Surrogate-model predictions for known or invented materials:

Calculations on BaCaGe6Ru (space group Im-3m, no. 229) with ML-r²SCAN yield a colour CIELAB (L*) of 78.8.

Calculations on LaCoNiP2 (space group P-3m1, no. 164) with ML-r²SCAN yield a colour CIELAB (L*) of 72.2.

Calculations on TiMo4 (space group C2/m, no. 12) with ML-r²SCAN yield a colour CIELAB (L*) of 82.0.

Calculations on HfGa (space group P4/mmm, no. 123) with ML-r²SCAN yield a colour CIELAB (L*) of 73.8.

Calculations on ZrPtCuRh (space group F-43m, no. 216) with ML-r²SCAN yield a colour CIELAB (L*) of 74.9.

With ML-r²SCAN, we obtain for Sc3InPd2 (space group Ibam, no. 72) a colour CIELAB (L*) of 71.5.

With ML-r²SCAN, we obtain for Ca2MnPd4Ge3 (space group P-4m2, no. 115) a colour CIELAB (L*) of 79.9.

Calculations on Sc2B3C2 (space group Cmmm) with ML-r²SCAN yield a colour CIELAB (L*) of 66.3.

Calculations on La2CuN2F2 (space group I4/mmm, no. 139) with ML-r²SCAN yield a colour CIELAB (L*) of 44.5.

With ML-r²SCAN, we obtain for AlNi3 (space group Pm-3m, no. 221) a colour CIELAB (L*) of 85.5.

Calculations on MgPd7RhAu2 (space group C2/m, no. 12) with ML-r²SCAN yield a colour CIELAB (L*) of 84.9.

With ML-r²SCAN, we obtain for LaMg2ScZn2In4 (space group C2/m, no. 12) a colour CIELAB (L*) of 82.8.

Calculations on Sr2Co2Rh3B4 (space group Fmmm, no. 69) with ML-r²SCAN yield a colour CIELAB (L*) of 75.2.

With ML-r²SCAN, we obtain for Mg5Pt2 (space group R-3m) a colour CIELAB (L*) of 86.1.

Calculations on Hf2Te3 (space group P21/m, no. 11) with ML-r2SCAN+rVV10 yield a colour CIELAB (L*) of 64.9.

With ML-r²SCAN, we obtain for CaYNb2Pd9Rh (space group P2/m, no. 10) a colour CIELAB (L*) of 79.9.

Calculations on BaCa13In8Au2 (space group I4/mmm, no. 139) with ML-r²SCAN yield a colour CIELAB (L*) of 81.3.

Calculations on ZrGa12 (space group P4/mmm, no. 123) with ML-r²SCAN yield a colour CIELAB (L*) of 91.7.

With ML-r²SCAN, we obtain for Y10Fe4PdRu4Rh (space group P4mm) a colour CIELAB (L*) of 75.2.

Calculations on Y2ScRhIn3Si2 (space group Amm2, no. 38) with ML-r²SCAN yield a colour CIELAB (L*) of 76.1.

With ML-r²SCAN, we obtain for LaRh4Sn6 (space group I-42m) a colour CIELAB (L*) of 77.2.

Calculations on MgGa5 (space group Immm, no. 71) with ML-r²SCAN yield a colour CIELAB (L*) of 96.1.

Calculations on Ca3CuAg2 (space group P4/mmm) with ML-r²SCAN yield a colour CIELAB (L*) of 82.5.

With ML-r²SCAN, we obtain for U9B3Rh4W8 (space group R-3m, no. 166) a colour CIELAB (L*) of 82.1.